Estimated by a model fitted to DFT

estimated hybrid DFT (HSE06) gives Sn at the Si position adjacent to a Si vacancy (Sn_Si–V_Si) in alpha-quartz silica (P3221) (remark: shallow levels aren't counted) a double acceptor level (-/2-) above Ev of 4.95 eV. ML-predicted hybrid DFT (HSE06) gives Be at the Ga position adjacent to a native N interstitial (Be_Ga–N_i) in wurtzite gallium nitride (remark: shallow levels aren't counted) an acceptor level (0/-) below Ec of 0.55 eV.